Machine-learning estimates, not calculations

| crystal | symmetry | system | theory | migration barrier [eV] |
|---|---|---|---|---|
| 3C-SiC | No. 216 | vacancy-mediated fluorine diffusion on the carbon sublattice, net charge 0 | ML-estimated hybrid DFT (HSE06) | 4.02 |
| polar orthorhombic HfO2 | No. 29 | vacancy-mediated phosphorus diffusion on the oxygen sublattice, singly positive | ML-DFT (r2SCAN) | 1.75 |
| corundum Al2O3 | No. 167 | diffusion of interstitial chromium, net charge 0 | ML-hybrid DFT (HSE06) | 2.88 |
| ZrO2 | P21/c | Al migration by the vacancy mechanism, monoclinic, on Zr's site, paired with a vacancy of Zr, charge -5 | ML-estimated DFT (r2SCAN) | 2.23 |